About these data: all values are estimated by a machine-learned model of the named method and are neither calculated nor measured. Some random noise has been added.

If ML-r2SCAN is used for Hf5Ga3 (relaxed from COD 1523286) on SiGe (110) with Te at a site normally held by Si at the interface (remark: an idealized interface), the resulting segregation energy (best interface site versus semiconductor bulk, negative values favour pile-up) is -2.37 eV.
Within the ML-r2SCAN approximation, the solute segregation energy (energy with the dopant at its preferred interface site less that with it in the semiconductor) for TaGe2 on Si (100) with an extra Pd atom between lattice sites at the interface (remark: an idealized interface) takes the value -1.1 eV.
The ML-r2SCAN functional places the interfacial segregation energy for one Ta atom in an interstitial position at the interface that Si (111) forms with Ir2Si (remark: an idealized interface) at -3.0 eV.
The predicted segregation energy (dopant energy at the best interface site minus that inside the semiconductor) for an extra Ta atom between lattice sites at the plane of contact between ZrO1.71N0.19 and SiGe3 (001) (remark: an idealized interface; a learned potential made the glass), using ML-r2SCAN, is -2.8 eV.
[ML-r2SCAN] The segregation energy for Ga occupying one Si site at an interface site in the VGe2/Si (110) stack (remark: an idealized interface) is -0.97 eV.
With the ML-r2SCAN functional, the segregation energy (energy change on moving the dopant from inside the semiconductor to its most stable interface site) for Zn occupying one Si site at the interface of Si (111) with an overlayer of Ni3Ge (remark: an idealized interface) works out to about -1.90 eV.
The ML-r2SCAN prediction for the energy of segregation (dopant at the optimal interface site minus dopant in the semiconductor) of Sn on a host lattice site in the interfacial region of Hf5Ge3 (Mn5Si3 type)/SiGe (110) (remark: an idealized interface) is 0.0 eV.
Within ML-r2SCAN, the energy of segregation (dopant at the optimal interface site minus dopant in the semiconductor) for Sn on a host lattice site at the interface between Au and Si (110) (remark: an idealized interface) comes to -0.5 eV.
In this work, the segregation energy (negative when the best interface site is more stable than a site inside the semiconductor) for the Ni_i defect at an interface site in the Ir/Si (110) stack (remark: an idealized interface) at the ML-r2SCAN level is -1.8 eV.
The interface segregation energy (referenced to the dopant inside the semiconductor, negative if the best interface site attracts it) that ML-r2SCAN assigns to the O interstitial sitting between the PdSi (MnP type) film and the Si (110) surface (remark: an idealized interface) is -0.1 eV.
The segregation energy (negative when the best interface site is more stable than a site inside the semiconductor) that ML-r2SCAN assigns to an interstitial Al atom where RuO2 (rutile type) meets SiGe (100) (remark: an idealized interface) is -4.90 eV.
Density functional theory with ML-r2SCAN puts the segregation energy (minimum dopant energy over interface sites minus its energy within the semiconductor) for the Li_i defect at the interface between TaNi2Ga and Si (110) (remark: an idealized interface) at -0.9 eV.
Within ML-r2SCAN, the interfacial segregation energy for the TixZr1−xO2 (x = 0.8)/Ge (100) interface with interstitial Mo (remark: an idealized interface; a learned potential made the glass) comes to -1.1 eV.
Question: For F at an interstitial site at the interface of SiGe (110) with an overlayer of Na (bcc) (remark: an idealized interface), what is the dopant segregation energy (positive if the dopant prefers the semiconductor interior to every interface site) in ML-r2SCAN? Answer: about -3.00 eV.
Turning to Bi substituting for Si in the interfacial region of Ti3Rh5/Si (110) (remark: an idealized interface), the ML-r2SCAN segregation energy (final minus initial energy as the dopant leaves the semiconductor interior for the best interface site) amounts to -1.14 eV.
The entry for Al on the Si sublattice sitting between the Pd (fcc) film and the Si (110) surface (remark: an idealized interface) records the ML-r2SCAN interfacial segregation energy as -1.60 eV.
